# Values estimated by a neural network (not simulated directly)

Nb$_2$CuTe$_4$ [P$\bar{6}$m2, no. 187] / ML-r²SCAN+D3 / energy of formation -0.4 eV per atom
Co$_2$SnTe$_{16}$Pt$_6$Pb [C2/m, no. 12] / ML-r2SCAN meta-GGA / energy of formation -0.3 eV per atom
FeZr$_2$HfGe$_3$ [Cmmm, no. 65] / ML-r²SCAN, quasi-harmonic to first order / mean linear thermal expansion at 300 K by r2SCAN 9 10⁻⁶/K
CrNbP$_4$ [P6/mmm, no. 191] / ML-r2SCAN meta-GGA / shear modulus 98 GPa
Zr$_2$CeGeO$_8$ [C2, no. 5] / ML-r2SCAN meta-GGA / shear modulus 57 GPa
potassium (110) coating on scheelite-type strontium molybdate (112) / ML-r²SCAN+rVV10 with HSE06 band edges / electron barrier 0.3 eV
amorphous Ge47Te28Se25 / ML-r²SCAN+rVV10 (remark: a learned potential made the glass) / Young's modulus 28 GPa
CoPdF6 [R-3], (01-12) surface / ML-RPBE / adsorption energy of H by RPBE -0.8 eV
amorphous B65C30H5 at 1.639 g/cm³ / ML-r²SCAN+rVV10 (remark: a learned potential made the glass) / Young's modulus 151 GPa
ZrSrBr$_6$ [R$\bar{3}$, no. 148] / ML-r²SCAN+rVV10 / hole mass 2.8 m_e
In$_{0.125}$Ga$_{0.875}$As/aluminum antimonide heterojunction on GaAs(001) / ML-HSE06 + SOC (remark: this method failed a lab check) / electron barrier from the first layer into the second 0.1 eV
TiAlSb2 [P-3m1] / ML-r2SCAN meta-GGA / energy of formation -0.3 eV per atom
tetragonal copper aluminum diselenide (101)/tetragonal copper indium diselenide (110) / ML-r²SCAN+rVV10 with HSE06 band edges / valence offset (film less substrate) -0.3 eV
Pt$_2$CsSe$_3$(10$\bar{1}$4) surface [R$\bar{3}$m, no. 166] / ML-r²SCAN+rVV10 / surface energy 0.5 J/m²
NiC2 [I4/mmm] / ML-r2SCAN meta-GGA / bulk modulus 186 GPa
CuLiO$_2$ [I4$_1$/amd, no. 141] / ML-r²SCAN+U and HSE06 / electronic permittivity 5.7